{"compound": "interface of β-Al0.25In0.25Ga1.5O3 with β-Al1.25Ga0.75O3 (substrate: β-Al0.5Ga1.5O3(−201))", "method": "an ML model of a dielectric-dependent hybrid+SOC", "remark": "this method failed a lab check", "conduction band offset ΔEc (positive if lower in β-Al0.25In0.25Ga1.5O3) [eV]": 0.97}